Machine-learning estimates, not calculations

| formula | theory | remark | work of separation [J/m2] |
|---|---|---|---|
| Fm-3m TiN(100) on P63mc MgTe(11-20) | ML-r2SCAN+rVV10 | this method failed a lab check: work of separation | 0.45 |
| Fd-3m MgSc2S4(110) on R-3c LaAlO3(10-14) | ML-r2SCAN+rVV10 | - | 1.55 |
| P6/mmm TaB2(0001) on P-3m1 PdTe2(0001) | ML-r2SCAN+rVV10 | - | 2.74 |
| Co2Al9 (101)/SnS2 (0001) stack | ML-r2SCAN+rVV10 | this method failed a lab check: work of separation | 1.94 |
| NbSb2 (20-1)/Sr3As4 (010) stack | ML-r2SCAN+rVV10 | this method failed a lab check: work of separation | 0.88 |
| Ag (100)/LaSn3 (110) stack | ML-r2SCAN+rVV10 | - | 1.47 |
| Nb2Se (001)/TaB2 (10-12) stack | ML-r2SCAN+rVV10 | - | 2.11 |
| Ni3S2 (21-31)/Cr (110) stack | ML-r2SCAN+rVV10 | - | 3.22 |
| Fddd RuGa2(001) on Fd-3m Co3O4(100) | ML-r2SCAN+rVV10 | - | 2.77 |
| NbRh3 (100)/tetragonal PbTiO3 (210) stack | ML-r2SCAN+rVV10 | this method failed a lab check: work of separation | 2.47 |
| Cu (111)/SrMg (111) stack | ML-r2SCAN+rVV10 | - | 2.09 |
| InPO4 (010)/triclinic HfZrO4 (101) [baddeleyite (-101)] stack | ML-r2SCAN+rVV10 | - | 1.96 |
| Pb (100)/ZnF2 (100) stack | ML-r2SCAN+rVV10 | this method failed a lab check: work of separation | 0.43 |
| Os (10-11)/NiAl (110) stack | ML-r2SCAN+rVV10 | - | 4.76 |
| 1T'-MoTe2 (001)/GaF3 (11-20) stack | ML-r2SCAN+rVV10 | this method failed a lab check: work of separation | 0.25 |
| MoP2 (010)/RuAs2 (010) stack | ML-r2SCAN+rVV10 | this method failed a lab check: work of separation | 1.49 |
| Sr4P2O (110)/NdOBr (001) stack | ML-r2SCAN+rVV10 | - | 0.33 |
| LiBr (100)/CaGe2O5 (010) stack | ML-r2SCAN+rVV10 | - | 0.53 |
| Sn (101)/CuInO2 (01-12) stack | ML-r2SCAN+rVV10 | this method failed a lab check: work of separation | 1.02 |
| RuSe2 (100)/Xe (110) stack | ML-r2SCAN+rVV10 | - | 0.23 |
| K2PtS2 (011)/LaOS (110) stack | ML-r2SCAN+rVV10 | - | 0.92 |
| PaAs2 (001)/AlWO4 (20-1) stack | ML-r2SCAN+rVV10 | this method failed a lab check: work of separation | 0.93 |
| CoSi (111)/Ge (111) stack | ML-r2SCAN+rVV10 | this method failed a lab check: work of separation | 2.55 |
| Bi2Ir2O7 (110)/InAs (110) stack | ML-r2SCAN+rVV10 | this method failed a lab check: work of separation | 1.14 |
| trigonal GeO2 (10-11)/Ca4Bi2O (001) stack | ML-r2SCAN+rVV10 | - | 1.6 |
| NbAs (001)/Cu3TaSe4 (100) stack | ML-r2SCAN+rVV10 | this method failed a lab check: work of separation | 1.72 |
| TiRu (100)/Pt2B (0001) stack | ML-r2SCAN+rVV10 | - | 4.89 |
| Ba2TiO4 (10-1)/YCrO3 (100) stack | ML-r2SCAN+rVV10 | - | 1.77 |
| PdHg (110)/Na2S (110) stack | ML-r2SCAN+rVV10 | this method failed a lab check: work of separation | 0.69 |
| Pm-3m LaCd(100) on Pmc21 InGaN2(010) [wurtzite (10-10)] | ML-r2SCAN+rVV10 | this method failed a lab check: work of separation | 2.64 |
| Mo (100)/Zr2Si (001) stack | ML-r2SCAN+rVV10 | - | 4.51 |
| VN (100)/TiSb2 (110) stack | ML-r2SCAN+rVV10 | - | 1.13 |